Machine-learning estimates, not calculations

Task: estimate the ML-estimated r2SCAN+rVV10 result for P4/mbm Ta3B2(100) on C2/m MgV2O6(001) (remark: this method failed a lab check: work of separation).
Answer: work of separation 2.24 J/m²

Task: estimate the ML-estimated r2SCAN+rVV10 result for P63/mmc Co(10-11) on P6322 Ni3N(11-21).
Answer: work of separation 3.75 J/m²

Task: estimate the ML-estimated r2SCAN+rVV10 result for the Cmcm ScGe(111)/Fm-3m La(100) interface.
Answer: work of separation 1.88 J/m²

Q: What does ML-estimated r2SCAN+rVV10 give for P4/mmm FeNi(100) on F-43m InSb(110) (remark: this method failed a lab check: work of separation)?
A: The work of separation is 1.94 J/m².

Q: What does ML-estimated r2SCAN+rVV10 give for Ta(110) on CdF2(111) (fluorite structure) (remark: this method failed a lab check: a work of adhesion's change between two substrates)?
A: The work of separation is 2.04 J/m².

Task: estimate the ML-estimated r2SCAN+rVV10 result for the R-3m PtCoO2(01-12)/Pmn2_1 TaIrTe4(001) interface.
Answer: work of separation 0.77 J/m²

Task: estimate the ML-estimated r2SCAN+rVV10 result for the P2_1/c Pt5Se4(001)/Fm-3m Pd(111) interface.
Answer: work of separation 2.17 J/m²

Task: estimate the ML-estimated r2SCAN+rVV10 result for the P2_1/m Ir4Si5(10-1)/P-3m1 MgI2(0001) interface (remark: this method failed a lab check: work of separation).
Answer: work of separation 0.27 J/m²

Task: estimate the ML-estimated r2SCAN+rVV10 result for the Pm-3m Pd3Sn(110)/P6/mmm ThIr5(10-10) interface.
Answer: work of separation 3.39 J/m²

Q: What does ML-estimated r2SCAN+rVV10 give for the P-62m Pd2Ge(10-10)/Fm-3m Al(111) interface?
A: The work of separation is 3.02 J/m².

Task: estimate the ML-estimated r2SCAN+rVV10 result for P63/mmc PtSn(10-10) on Pnma SrRuO3(010).
Answer: work of separation 1.49 J/m²

Q: What does ML-estimated r2SCAN+rVV10 give for the P6_3/mcm Ta5N6(0001)/Fm-3m PrH2(111) interface?
A: The work of separation is 1.72 J/m².

Q: What does ML-estimated r2SCAN+rVV10 give for the Pm-3m Cu3Au(100)/R-3m Sr3V2O8(01-12) interface (remark: this method failed a lab check: work of separation)?
A: The work of separation is 0.88 J/m².

Task: estimate the ML-estimated r2SCAN+rVV10 result for the Fm-3m NbN(100)/Pm-3n Nb3Sn(110) interface.
Answer: work of separation 3.51 J/m²

Task: estimate the ML-estimated r2SCAN+rVV10 result for Pmc21 InGaN2(010) [wurtzite (10-10)] on P63mc ZnO(10-10).
Answer: work of separation 3.29 J/m²

Q: What does ML-estimated r2SCAN+rVV10 give for the C2/m ZnV2O6(001)/Fm-3m CaF2(110) interface?
A: The work of separation is 0.4 J/m².

Task: estimate the ML-estimated r2SCAN+rVV10 result for the Cmcm Pd3S(110)/P4_2/ncm AuI(001) interface (remark: this method failed a lab check: work of separation).
Answer: work of separation 0.73 J/m²

Q: What does ML-estimated r2SCAN+rVV10 give for Cmcm YSi(001) on P-3m1 CaCd2Sb2(0001) (remark: this method failed a lab check: work of separation)?
A: The work of separation is 1.35 J/m².

Task: estimate the ML-estimated r2SCAN+rVV10 result for the Pnma BeAl2O4(100)/P2_1/c Pb2O3(10-1) interface.
Answer: work of separation 1.81 J/m²

Q: What does ML-estimated r2SCAN+rVV10 give for the Pa-3 CuS2(100)/I4/mmm Sr2TiO4(001) interface (remark: this method failed a lab check: work of separation)?
A: The work of separation is 0.57 J/m².

Task: estimate the ML-estimated r2SCAN+rVV10 result for the P6_3/mmc Be(0001)/Pnma CaSnO3(100) interface (remark: this method failed a lab check: work of separation).
Answer: work of separation 2.6 J/m²

Q: What does ML-estimated r2SCAN+rVV10 give for the Cm B4C(010)/Fd-3m Si(110) interface?
A: The work of separation is 3.46 J/m².

Task: estimate the ML-estimated r2SCAN+rVV10 result for Pm-3m Ti3AlC(100) on R-3m CaCN2(01-12) (remark: this method failed a lab check: work of separation).
Answer: work of separation 1.04 J/m²

Q: What does ML-estimated r2SCAN+rVV10 give for the Pm-3n Cr3Si(111)/Cmc2_1 Al4CO4(010) interface (remark: this method failed a lab check: work of separation)?
A: The work of separation is 1.66 J/m².